crystal  functional  remark  formation energy E_f [eV atom⁻¹]
amorphous Sb56Te27Se17  ML-r2SCAN+rVV10  a learned potential made the glass  0.00
amorphous Zn6Si30Se64  ML-r2SCAN+rVV10  a learned potential made the glass  -0.41
amorphous Ge90Ca10 oxide  ML-r2SCAN+rVV10  a learned potential made the glass  -1.84
amorphous Co86B6C8  ML-r2SCAN meta-GGA  a learned potential made the glass  0.17
amorphous W49Ge13S38  ML-r2SCAN+rVV10  a learned potential made the glass  -0.13
amorphous Sb23As16Te61  ML-r2SCAN+rVV10  a learned potential made the glass  0.06
amorphous Zn47Sb29Si24 oxide  ML-r2SCAN+rVV10  a learned potential made the glass  -1.97
amorphous (ZnO)0.51(ZrO2)0.26(SnO2)0.23  ML-r2SCAN+rVV10  a learned potential made the glass  -2.26
amorphous Zn70Zr30 oxide  ML-r2SCAN+rVV10  a learned potential made the glass  -2.35
amorphous Hf44Ta37Ge19 oxide  ML-r2SCAN+rVV10  a learned potential made the glass  -3.08
amorphous In12Ge15Te63S10  ML-r2SCAN+rVV10  a learned potential made the glass  -0.09
amorphous Si0.8Ti0.13Zr0.07O1.455N0.364  ML-r2SCAN+rVV10  a learned potential made the glass  -2.59
amorphous (TeO2)0.796(La2O3)0.075(SiO2)0.129  ML-r2SCAN+rVV10  a learned potential made the glass  -1.67
amorphous Ni32Zr28Si17B23  ML-r2SCAN meta-GGA  a learned potential made the glass  -0.51
amorphous Al39Hf29Ba24Ti8 oxide  ML-r2SCAN+rVV10  a learned potential made the glass  -3.42
amorphous Si61P23B12Zr4 oxide  ML-r2SCAN+rVV10  a learned potential made the glass  -2.78
amorphous (HfO2)0.75(Ta2O5)0.188(Sc2O3)0.063  ML-r2SCAN+rVV10  a learned potential made the glass  -3.51
amorphous Ni69W31 oxide  ML-r2SCAN+rVV10  a learned potential made the glass  -1.88
amorphous (P2O5)0.322(SiO2)0.63(B2O3)0.048  ML-r2SCAN+rVV10  a learned potential made the glass  -2.58
amorphous Si0.71Ca0.19Al0.1O1.012N0.499  ML-r2SCAN+rVV10  a learned potential made the glass  -2.41
amorphous Hf0.85Lu0.09Sr0.06O1.599N0.198  ML-r2SCAN+rVV10  a learned potential made the glass  -3.49
amorphous Ga44As3Se53  ML-r2SCAN+rVV10  a learned potential made the glass  -0.56
amorphous Ti54P26Mg20 oxynitride with 13% N  ML-r2SCAN+rVV10  a learned potential made the glass  -2.84
amorphous (B2O3)0.252(SiO2)0.473(K2O)0.206(Al2O3)0.069  ML-r2SCAN+rVV10  a learned potential made the glass  -2.73
amorphous B0.55W0.31Ta0.14O0.724N0.921  ML-r2SCAN+rVV10  a learned potential made the glass  -1.53
amorphous Co79Fe10B11  ML-r2SCAN meta-GGA  a learned potential made the glass  0.07
amorphous Al51Zr27Ca22 oxide  ML-r2SCAN+rVV10  a learned potential made the glass  -3.39
amorphous (B2O3)0.291(Al2O3)0.283(BaO)0.331(SiO2)0.094  ML-r2SCAN+rVV10  a learned potential made the glass  -3.02
amorphous Zn25Ge22Se53  ML-r2SCAN+rVV10  a learned potential made the glass  -0.38
amorphous Fe53Co18Ta29  ML-r2SCAN meta-GGA  a learned potential made the glass  0.10
amorphous Zr63Ba20Hf17 oxide  ML-r2SCAN+rVV10  a learned potential made the glass  -3.63
amorphous Ge0.9Ta0.1O0.405N1.096  ML-r2SCAN+rVV10  a learned potential made the glass  -0.76